# Output of a DFT surrogate (not simulated directly)

Q: What does ML-r²SCAN+U give for tetragonal SrFeF₄ (I4/mcm, tetragonal) (at 300 kelvin)?
A: The isotopically pure κph is 2.52 W/m·K.

Q: What does ML-r2SCAN meta-GGA give for Sr2Ga4SnTe9 (Pc) (temperature: 300)?
A: The mean κ_lat at room temperature with no phonon–isotope scattering (r2SCAN phonon BTE) is 0.36 W/m·K.

Q: What does ML-r2SCAN meta-GGA give for rhombohedral NaBeV₂Zn₁₀N₁₁ (R3m, rhombohedral)?
A: The mean κ_lat at room temperature with no phonon–isotope scattering (r2SCAN phonon BTE) is 7.7 W/m·K.

Task: estimate the ML-r2SCAN meta-GGA result for trigonal Hf₃Si₃N₈ (P3̄m1, trigonal) (at 300 kelvin).
Answer: isotopically pure κph 25.1 W/m·K

Task: estimate the ML-r²SCAN+U result for tetragonal Th₂PO₆ (P4₂/mnm, tetragonal) (at 300 kelvin).
Answer: isotopically pure κph 4.8 W/m·K

Task: estimate the ML-r²SCAN+rVV10 result for orthorhombic Cd₂MgSe₃ (Imm2, orthorhombic) (at 300 kelvin).
Answer: isotopically pure κph 5.2 W/m·K

Q: What does ML-r2SCAN meta-GGA give for triclinic Cs₂K₄Zr₃S₉ (P1, triclinic)?
A: The mean κ_lat at room temperature with no phonon–isotope scattering (r2SCAN phonon BTE) is 0.39 W/m·K.

Task: estimate the ML-r²SCAN+U+rVV10 result for Al2CdNi3Cl14 (C2/c) (at 300 K).
Answer: isotopically pure κph 1.06 W/m·K

Task: estimate the ML-r²SCAN+rVV10 result for monoclinic Ag₂FeGeS₄ (C2/c, monoclinic).
Answer: mean κ_lat at room temperature with no phonon–isotope scattering (r2SCAN phonon BTE) 0.75 W/m·K

Q: What does ML-r2SCAN meta-GGA give for triclinic BeMo₃S₄ (P1̄, triclinic)?
A: The mean κ_lat at room temperature with no phonon–isotope scattering (r2SCAN phonon BTE) is 5.1 W/m·K.

Task: estimate the ML-r²SCAN+rVV10 result for orthorhombic Ba₂RaSr₃Sn₃Sb₆ (Cmc2₁, orthorhombic) (at 300 kelvin).
Answer: isotopically pure κph 0.63 W/m·K

Task: estimate the ML-r2SCAN meta-GGA result for trigonal CaMgBe₄N₄ (P3̄m1, trigonal).
Answer: mean κ_lat at room temperature with no phonon–isotope scattering (r2SCAN phonon BTE) 22.1 W/m·K

Q: What does ML-r²SCAN+rVV10 give for tetragonal H₁₁C₁₁N₂O₃ (P4̄2m, tetragonal) (at 300 kelvin)?
A: The isotopically pure κph is 1.80 W/m·K.

Q: What does ML-r²SCAN+U give for monoclinic GaHf₂O₂(AsO₄)₂ (P2₁/c, monoclinic) (at 300 kelvin)?
A: The isotopically pure κph is 2.80 W/m·K.

Task: estimate the ML-r²SCAN+rVV10 result for monoclinic ordered K₀.₄Na₀.₆P (P2₁, monoclinic) (at 300 kelvin).
Answer: isotopically pure κph 0.73 W/m·K

Task: estimate the ML-r2SCAN meta-GGA result for monoclinic Zn₄BrClO₂F₂ (P2₁/m, monoclinic) (at 300 kelvin).
Answer: isotopically pure κph 1.96 W/m·K